Estimates for ideal, clean interfaces

Formula  Functional  Remark  Result
Pm-3m YMg(100) on P-3m1 ZrS2(0001)  surrogate r2SCAN+rVV10  this method failed a lab check: work of separation  separation work 2.38 J m-2
Re(0001)/ZrSi2(001)  surrogate r2SCAN+rVV10  this method has passed no lab check, and failed one on pairs that react  ideal work of separation (W_sep) 4.11 J m-2
film of AlF3(0001) on FeP2(010)  surrogate r2SCAN+rVV10  -  separation work 0.81 J m-2
film of Ag(100) on Gd2BiO2(101)  surrogate r2SCAN+rVV10  -  separation work 1.09 J m-2
film of BaAg2(121) on CdAs2(110)  surrogate r2SCAN+rVV10  this method failed a lab check: work of separation  separation work 1.37 J m-2
film of LaMg2(111) on SnTe(100)  surrogate r2SCAN+rVV10  this method failed a lab check: work of separation  separation work 1.83 J m-2
film of Ti9Se2(010) on TiSi(001)  surrogate r2SCAN+rVV10  -  separation work 3.31 J m-2
Pm-3m HoRh(100) on R-3m PdCoO2(0001)  surrogate r2SCAN+rVV10  -  separation work 5.51 J m-2
film of CuAl2(101) on KHoS2(10-14)  surrogate r2SCAN+rVV10  this method failed a lab check: work of separation  separation work 0.93 J m-2
film of Li(110) on Cd2GeAs4(001)  surrogate r2SCAN+rVV10  this method failed a lab check: work of separation  separation work 1.19 J m-2
I4/mcm Ta2Si(101) on P6/mmm TiB2(10-11)  surrogate r2SCAN+rVV10  -  separation work 4.27 J m-2
film of SrMg2N2(0001) on MgS(100)  surrogate r2SCAN+rVV10  -  separation work 0.6 J m-2
film of hexagonal C(0001) on Pt3Ge(211)  surrogate r2SCAN+rVV10  -  separation work 0.46 J m-2
film of LaPt2(111) on YPt3(100)  surrogate r2SCAN+rVV10  -  separation work 4.11 J m-2
P42/nmc HfO2(100) on Ama2 Sr2GeSe4(100)  surrogate r2SCAN+rVV10  -  separation work 0.92 J m-2
Au(111)/rutile-structured GeO2(110)  surrogate r2SCAN+rVV10  this method failed a lab check: a work of adhesion's change between two substrates  ideal work of separation (W_sep) 0.64 J m-2